Estimated by a model fitted to DFT

FeAs2(010)/LaSeF(10-12)
functional: ML-predicted r²SCAN+rVV10
interface separation energy: 0.84 J m-2

RuAl(110) deposited on Al2SiO5(101) (andalusite type)
functional: ML-predicted r²SCAN+rVV10
remark: this method failed a lab check: a work of adhesion's change between two substrates
work of interfacial separation per unit area: 1.03 J m-2

TbHg(100)/ZnGeN2(100)
functional: ML-predicted r²SCAN+rVV10
remark: this method failed a lab check: work of separation
interface separation energy: 2.94 J m-2

P-6m2 MoC(10-10) on Pm-3m SrTiO3(110)
functional: ML-predicted r²SCAN+rVV10
remark: this method failed a lab check: work of separation
interface separation energy: 1.31 J m-2